Values estimated by a neural network for known or invented materials (not simulated directly).

ML-r2SCAN run on La2YZr9Zn6 (space group P-6m2) finished: R at λ = 650 nm = 58 %
ML-r2SCAN run on Ni4N3F (space group Cmmm, No. 65) finished: resistivity × MFP, worst axis = 42 ×10⁻¹⁶ Ω m²
ML-r²SCAN+rVV10 run on Fm-3m SrTe(100)/Fm-3m Mg2Ge(110) interface finished: minimum atom–atom distance between film and substrate = 3.0 Å
ML-r²SCAN+U shifted to the HSE06 gap run on HfSc2NiO6 (space group R3, No. 146) finished: estimated absorption onset relative to the band gap = 0.03 eV
ML-r2SCAN run on Nb14Pd7Mo8Te8S32 (space group R3m) finished: saturation magnetisation μ_0M_s = 0.01 T
ML-r2SCAN run on Mo3Sc4 (space group R-3, No. 148) finished: volume = 20 Å³/atom
ML-r2SCAN run on TiRh4In3 (space group I4/mmm) finished: lateral contraction ratio ν = 0.32
ML-r2SCAN run on Ni2MgCa2 (space group Cmmm, No. 65) finished: real part ε_1 of the complex permittivity for 633 nm light = -6